Estimates, from a fitted model

Ba$_3$Cu$_2$ has an ML-estimated energy of formation of -0.07 eV/atom at room temperature.

NbAl$_{1.86}$Cu$_{0.14}$ has an ML-estimated energy of formation of -0.42 eV/atom at room temperature.

Rb3MgZn3Ag3Se7 has an ML-estimated energy of formation of -0.99 eV/atom at room temperature.

Ba$_3$As$_2$ (barium arsenide) has an ML-estimated energy of formation of -1.20 eV/atom at room temperature.

Fe2MgO4H2 has an ML-estimated energy of formation of -1.72 eV/atom at room temperature.

TbAsS has an ML-estimated energy of formation of -1.47 eV/atom at room temperature.

LaRhSe$_3$ has an ML-estimated energy of formation of -1.42 eV/atom at room temperature.

Sc4Cu12S13 has an ML-estimated energy of formation of -0.93 eV/atom at room temperature.

Al$_{0.9}$Co$_{0.1}$Pd has an ML-estimated energy of formation of -0.84 eV/atom at room temperature.